Rough figures, taken from calculations and perturbed at random.

If you need the grain boundary segregation energy per defect for a Σ19(116) grain boundary in Ir (second configuration) with a vacancy at the tight site, approximate DFT (r2SCAN) gives about -1.08 eV.
The approximate r2SCAN (VASP, on a learned potential's structure, mesh ang: 32) number for the grain boundary segregation energy per defect of a Σ13(510) grain boundary in W with B in hole 1 is -4.50 eV.
The grain boundary segregation energy per defect for a Σ17(223) grain boundary in Ir with H in hole 2 and C in hole 3 and N for its roomy atom and P for its tight atom, according to approximate LDA (VASP, on a learned potential's structure, mesh ang: 42), is about -1.26 eV.
The entry for a Σ5(210) Mo GB with C_i at site 3 records the approximate DFT (r2SCAN) grain boundary segregation energy per defect as about -2.87 eV.
The grain boundary segregation energy per defect for a (11-22) grain boundary in Ru with O in hole 3, according to approximate r2SCAN (Ansatz, on a learned potential's structure, grain ang: 15, mesh ang: 32, relaxed ang: 10), is about -0.1 eV.
For the grain boundary segregation energy per defect of the Mo Σ11(332) GB with O substituted at its most open site and S at its most compressed site, approximate DFT (r2SCAN) yields about -1.8 eV.
The approximate DFT (r2SCAN) prediction for the grain boundary segregation energy per defect of the Ru (11-21) grain boundary with substitutional S at the loose site is -2.17 eV.
The grain boundary segregation energy per defect obtained with approximate DFT (r2SCAN) for a Σ3(111) molybdenum grain boundary containing a compressed-site vacancy is -3.5 eV.
The approximate HSE06 (Ansatz, on a learned potential's structure, coarse mesh) number for the grain boundary segregation energy per defect of a Σ9(114) grain boundary in Cu with S for its roomy atom is about 0.18 eV.
The approximate r2SCAN (Ansatz, relaxing) data give the grain boundary segregation energy per defect for the Cu Σ5(310) GB with C_i (site 1) + S_Cu (tight site) as -0.70 eV.
[approximate r2SCAN (Ansatz, relaxing)] The grain boundary segregation energy per defect for a Σ5(310) GB in Mo with P substituted at the compressed site is about -2.2 eV.
The approximate r2SCAN (Ansatz, on a learned potential's structure, mesh ang: 32) number for the grain boundary segregation energy per defect of a Σ5(210) grain boundary in Mo with S in hole 2 and its roomy atom taken out is -3.41 eV.
The approximate r2SCAN (VASP, on a learned potential's structure, cutoff ev: 450, mesh ang: 32, semicore: True) result for the grain boundary segregation energy per defect of the sulfur-substituted Σ5(310) grain boundary in molybdenum (roomy site) is -2.37 eV.
For the Ru(10-11) GB with C_i at site 3 and C_Ru at the small-volume site, the approximate DFT (r2SCAN) grain boundary segregation energy per defect is about -0.59 eV.
The approximate r2SCAN (Ansatz, on a learned potential's structure, mesh ang: 32) result for the grain boundary segregation energy per defect of a Σ5(310) Ir GB with S_i at site 1 is about -2.18 eV.
For a Σ13(134) Rh grain boundary with F at interstitial site 2, the grain boundary segregation energy per defect expected from approximate r2SCAN (VASP, on a learned potential's structure, cutoff ev: 450, mesh ang: 32, semicore: True) is -2.4 eV.
Here the grain boundary segregation energy per defect for a Σ13(134) Cu grain boundary with S at interstitial site 1 is given by approximate DFT (r2SCAN) as about -0.9 eV.
